Surrogate-model predictions

ML-predicted r2SCAN predicts that vacancy-assisted Cr on Rh sites (with V_Rh) in Rh (fcc) has a long-range migration barrier of 1.7 eV. ML-estimated HSE06 predicts that an extra Fe atom between lattice sites as a nearest neighbour of a single Ga atom replacing Zn in zinc-blende ZnS has a neutral-state association energy of 0.41 eV. ML-predicted HSE06 predicts that the nearest-neighbour pair of an interstitial Ni atom and Sc substituting for Hf in hafnon, HfSiO4 (remark: shallow levels aren't counted) has a (+2/+1) level measured from the valence band maximum of 1.38 eV. estimated HSE06 predicts that Sb on Ga's site next to interstitial Ga in β-Ga2O3 has a binding energy (attraction positive) for Sb_Ga(0) + Ga_i(+1) → Sb_Ga–Ga_i(+1) of 0.63 eV. ML-HSE06 predicts that a Lu_Ga substitution paired with substitutional scandium on the gallium sublattice in wurtzite GaN has a stabilization energy of the pair in Lu_Ga(0) + Sc_Ga(0) → Lu_Ga–Sc_Ga(0) of -0.01 eV. ML-HSE06 predicts that interstitial Cu next to interstitial Mn in monoclinic HfO2 (space group P21/c) (remark: shallow levels aren't counted) has a (+4/+3) level measured from the valence band maximum of 1.95 eV. ML-estimated HSE06 predicts that a complex of O on the N site and Y substituting for B in c-BN has a binding energy (positive if they attract) (O_N(-1) + Y_B(0) → O_N–Y_B(-1)) of 2.51 eV. estimated HSE06 gives the first-neighbour pair formed by an extra Li atom between lattice sites and a single As atom replacing B in cubic BAs (space group F-43m) an equilibrium binding energy at mid-gap of 0.07 eV. surrogate HSE06 gives the nearest-neighbour pair of the B-on-Mg substitution and Zr occupying one Mg site in rock-salt MgO a binding energy of the neutral pair of 1.56 eV. ML-predicted HSE06 gives Ca on Si's site next to interstitial F in zircon (ZrSiO4) (remark: shallow levels aren't counted) a E(-2/-3) − E_VBM of 2.74 eV. estimated HSE06 gives C at a site normally held by O directly beside Te on the O sublattice in α-quartz SiO2 (remark: shallow levels aren't counted) a transition level for +3/+2 relative to the VBM of 0.18 eV. estimated HSE06 gives a complex of a tellurium atom occupying an oxygen site and a Zn_Ti substitution in anatase TiO2 (space group I41/amd) (remark: shallow levels aren't counted) a position of the +2/0 level above the VBM of 1.98 eV.